## Sn₃NiZr₅ (space group P6₃/mcm)
ML-DFT (r2SCAN) results
interband ε2 at 0.5 eV: 57

## Y3Sc2Si4P6 (space group Cm)
ML-DFT (r2SCAN) results
interband ε2 at 0.5 eV: 18

## Si₄Ni₄Ge₂Rh₃ (space group Ibam)
ML-DFT (r2SCAN) results
interband ε2 at 0.5 eV: 45

## Al2CrGe (space group F-43m)
ML-DFT (r2SCAN) results
interband ε2 at 0.5 eV: 23